Estimated by a model fitted to DFT

Fm-3m Ni(110) on Pm-3m LuPd(100) by estimated r²SCAN+rVV10 → work of separation per unit area 4.2 J/m2
P63/mmc Zr(10-10) on I-42d CdSiAs2(110) by estimated r²SCAN+rVV10 (remark: this method failed a lab check: work of separation) → work of separation per unit area 2.7 J/m2
film of half-Heusler LiAlSi(110) on cubic GaAs(110) by estimated r²SCAN+rVV10 → work of separation per unit area 1.9 J/m2
film of trigonal NiTe2(0001) on rock-salt LaBi(100) by estimated r²SCAN+rVV10 → work of separation per unit area 0.9 J/m2
Pm-3m LiTl(110) on Fm-3m Rh(110) by estimated r²SCAN+rVV10 → work of separation per unit area 3.1 J/m2
film of fcc Ag(100) on monoclinic Cu2SiSe3(010) by estimated r²SCAN+rVV10 (remark: this method failed a lab check: work of separation) → work of separation per unit area 1.1 J/m2
film of orthorhombic ZrTe5(010) on C40 TaGe2(10-11) by estimated r²SCAN+rVV10 → work of separation per unit area 1 J/m2
film of rock-salt KI(110) on tetragonal AlInAs2(112) [zincblende (110)] by estimated r²SCAN+rVV10 → work of separation per unit area 0.3 J/m2
film of hexagonal SrIn2P2(0001) on rhombohedral GeSb2Te4(0001) by estimated r²SCAN+rVV10 → work of separation per unit area 1.1 J/m2
film of cubic TiN(100) on tetragonal CdGeAs2(100) by estimated r²SCAN+rVV10 (remark: this method failed a lab check: work of separation) → work of separation per unit area 0.9 J/m2
P63/mmc V2AlC(0001) on P4/mmm Sr2Nb5O9(001) by estimated r²SCAN+rVV10 → work of separation per unit area 2.3 J/m2
film of monoclinic Nb2Se3(10-1) on tetragonal NbAs(001) by estimated r²SCAN+rVV10 → work of separation per unit area 2.6 J/m2